# Output of a DFT surrogate for known or invented materials

Calculations on the (100) surface plane of KAuS in Cmcm, orthorhombic with ML-r2SCAN yield an ionization energy of 4.42 eV.

Calculations on amorphous Co<sub>64</sub>Nb<sub>20</sub>Sc<sub>16</sub> with ML-r2SCAN (remark: a learned potential made the glass; the modulus is about 15% above a fully relaxed glass's) yield a Young's modulus of 121 GPa.

With ML-rev-vdW-DF2, we obtain for (NH<sub>4</sub>)<sub>2</sub>NaAlF<sub>6</sub> in Fm-3m, cubic an estimated band gap of 6.66 eV.

With ML-r²SCAN+rVV10, we obtain for tetragonal La<sub>2</sub>O<sub>2</sub>Te(101) covered by orthorhombic LaYO<sub>3</sub>(001) (remark: this method failed a lab check) a work of separation of 1.11 J m-2.

Calculations on interstitial S diffusion in Mg<sub>12</sub>Se<sub>2</sub>S<sub>21</sub> in P3, trigonal (path: the easiest) with ML-HSE06 on a learned potential's paths yield a diffusion barrier of 0.85 eV.

With ML-r²SCAN+U, we obtain for GaFeSb<sub>2</sub>Pt<sub>2</sub>Se<sub>12</sub> in P1, triclinic (temperature: 300 K) a κ<sub>L</sub> (isotopically pure) of 4.3 W/(m·K).

Calculations on the (001) surface plane of V<sub>6</sub>In<sub>2</sub>Ni<sub>3</sub>Bi<sub>4</sub>P<sub>9</sub> in C2, monoclinic with ML-r2SCAN yield a work function Φ of 4.32 eV.

Calculations on Al<sub>8</sub>SnGeO<sub>16</sub> in C2/m, monoclinic with ML-r2SCAN yield an average linear thermal expansion coefficient at 300 K of 3.5 ×10⁻⁶ K⁻¹.

With ML-r²SCAN with HSE06 band edges, we obtain for TaRh3 on GaAs(001) (remark: this method failed a lab check) an E<sub>c</sub> − E<sub>F</sub> at the interface of 0.62 eV.

With ML-r²SCAN+rVV10, we obtain for MnNbTe<sub>2</sub> in Pnma, orthorhombic a formation enthalpy of -0.43 eV/atom.

Calculations on monolayer MoSSe (Se side down) contacted by Cd(10-10) with ML-r²SCAN+rVV10 yield an energy per unit area to separate the interface into unrelaxed slabs of 0.43 J m-2.

With ML-r2SCAN, we obtain for ZrNi3 on AlGaN2(0001) a specific interface energy γ<sub>i</sub> of 1.46 J m-2.

Calculations on ScTi3Sb2 in I4mm with ML-r2SCAN yield a formation enthalpy of -0.68 eV/atom.

Calculations on Hf<sub>2</sub>Ti<sub>3</sub>Ir in P6<sub>3</sub>/mmc, hexagonal with ML-r2SCAN yield an estimated band gap of 0.00 eV.

Calculations on tetragonal LaCuOSe(101) covered by rutile IrO<sub>2</sub>(100) with ML-r²SCAN+rVV10 (remark: this method failed a lab check) yield a work of separation of 1.65 J m-2.

Calculations on amorphous 45Ta<sub>2</sub>O<sub>5</sub>·33Nb<sub>2</sub>O<sub>5</sub>·22La<sub>2</sub>O<sub>3</sub> with ML-r²SCAN+rVV10 (remark: a learned potential made the glass) yield a mass per unit volume of 6.34 g/cm^3.